Learned estimates of DFT results for possibly hypothetical materials (not simulated directly).

MnYF7 (space group P6_3/mcm, no. 193) | ML-r2SCAN+U | mh* (DOS): 10.3 m_e
Cs2Sr3Cl8 (space group C2/m) | ML-r2SCAN+rVV10 | mh* (DOS): 11.2 m_e
AuRhS2 (space group C2, no. 5) | ML-r2SCAN | mh* (DOS): 1.51 m_e
Fr6Na3Ga3Bi2F24 (space group P-1, no. 2) | ML-r2SCAN | mh* (DOS): 13.3 m_e
PtIrBr7 (space group R-3, no. 148) | ML-r2SCAN+rVV10 | mh* (DOS): 8.7 m_e
Fr2K2HgBi2 (space group R-3m) | ML-r2SCAN+rVV10 | mh* (DOS): 3.50 m_e
C11H17PO3S (space group P-1, no. 2) | ML-r2SCAN+rVV10 | mh* (DOS): 10.1 m_e
C13H17Cl2NO (space group P21) | ML-r2SCAN | mh* (DOS): 10.3 m_e
CsK3AmTlF9 (space group P-1, no. 2) | ML-r2SCAN | mh* (DOS): 13.7 m_e
RbLiZn2H6 (space group C2/c, no. 15) | ML-r2SCAN | mh* (DOS): 2.30 m_e
C8H16Cu2O14 (space group P-1) | ML-r2SCAN+rVV10 | mh* (DOS): 12.3 m_e
Au2Ti(BO3)2 (space group C2/m, no. 12) | ML-r2SCAN+U | mh* (DOS): 1.83 m_e
AcBO3 (space group Pnma, no. 62) | ML-r2SCAN | mh* (DOS): 4.1 m_e
BaYbO4 (space group P2_12_12_1, no. 19) | ML-r2SCAN+U | mh* (DOS): 6.7 m_e
C12H18F4O6 (space group P2_12_12, no. 18) | ML-r2SCAN+rVV10 | mh* (DOS): 14.7 m_e
SrTi4O8 (space group C2/m, no. 12) | ML-r2SCAN+U | mh* (DOS): 5.9 m_e
LaGd2YV4O16 (space group I-4m2, no. 119) | ML-r2SCAN | mh* (DOS): 7.1 m_e
Sr2(Se2O5)(SeO3) (space group P-1) | ML-r2SCAN | mh* (DOS): 10.1 m_e
RbVO(MoO4)2 (space group Pnnm, no. 58) | ML-r2SCAN | mh* (DOS): 7.4 m_e
C16H22F4I2Rh2 (space group P4_2/nmc, no. 137) | ML-r2SCAN+rVV10 | mh* (DOS): 9.5 m_e
Mn(OH)Cl (space group I4/mmm, no. 139) | ML-r2SCAN+U | mh* (DOS): 8.1 m_e
Ba3O2Te (space group Pbcm, no. 57) | ML-r2SCAN+rVV10 | mh* (DOS): 2.18 m_e
Ba2AcV3O11 (space group P2_1/c, no. 14) | ML-r2SCAN | mh* (DOS): 11.0 m_e
C19H24Sn4O3 (space group P1, no. 1) | ML-r2SCAN+rVV10 | mh* (DOS): 7.9 m_e